Surrogate-model predictions

estimated r²SCAN+rVV10 run on P4/nmm AgLaOS(001) with a P6/mmm LaCu2(10-11) overlayer (remark: this method failed a lab check: work of separation) finished: separation work = 2.2 J m-2
estimated r²SCAN+rVV10 run on I4/m Hf5Te4(110) on Fd-3m MgIn2S4(100) (remark: this method failed a lab check: work of separation) finished: separation work = 1 J m-2
estimated r²SCAN+rVV10 run on Pm-3m HfIr3(111) with a P4/mmm NbIr(110) overlayer finished: separation work = 5.6 J m-2
estimated r²SCAN+rVV10 run on F-43m ZnTe(110) with an Im-3m Fe(110) overlayer (remark: this method failed a lab check: work of separation) finished: separation work = 1.7 J m-2